However they are worded, all statements below give machine-learned estimates of the named method's results, not calculations or measurements. Some random noise has been added.

Next is the Mn–Zn complex (Mn_i–Zn_Si) in zinc blende Si0.5Ge0.5 (atomically ordered alloy), where ML-estimated DFT-HSE06 puts the pairing energy (positive if bound) for neutral pair from neutral constituents at 1.9 eV.
The interstitial detachment energy (cost of moving the added interstitial far from the cluster, all species neutral) that ML-estimated DFT-HSE06 assigns to diamond cubic Si (Fd-3m) containing an interstitial Na atom attached to a monovacancy with one Se substituted in its first shell is about 2.08 eV.
Q: What is the ML-estimated DFT-HSE06 complex binding energy (energy cost of separating the pair) for neutral defects for interstitial Al next to interstitial Co in diamond-cubic Ge (Fd-3m)? A: 1.2 eV.
If ML-estimated DFT-HSE06 is used for a vanadium substitutional on Ge complexed with a Re substitutional on Ge in zinc-blende SiGe (long-range-ordered alloy), the resulting binding energy E_b for neutral defects (positive if bound) is 1.2 eV.
The association energy for neutral defects (positive = bound) obtained with ML-estimated DFT-HSE06 for Ag on Si's site next to B on Ge's site in zinc-blende SiGe (F-43m, an ordered alloy) is about 0.56 eV.
Going by ML-estimated DFT-HSE06, the E_bind for neutral defects (positive means attraction) for a chlorine interstitial defect neighboring a substitutional barium atom (Clᵢ–Ba(Ge)) in α-Ge should be 1.4 eV.
In this work, the association energy (positive means attraction) for neutral defects for Y on Si's site next to interstitial Cl in diamond cubic Si (Fd-3m) at the ML-estimated DFT-HSE06 level is 2.7 eV.
The binding energy Eb for neutral pair from neutral constituents (isolated defects minus complex) that ML-estimated DFT-HSE06 assigns to Hf on Ge's site next to Ru on Ge's site in diamond-cubic Ge (Fd-3m) is 1.0 eV.
Density functional theory with ML-estimated DFT-HSE06 puts the binding energy (positive if they attract) (between neutral defects) for the Mn_{Si}–Nb_{Ge} complex in zinc-blende GeSi (an ordered alloy) at about 3.1 eV.
Checked the ML-estimated DFT-HSE06 pair binding energy for neutral defects (energy cost of separating the pair) for the ruthenium-sodium pair (Ru_Si–Na_i) in diamond cubic Si and got 1.48 eV.
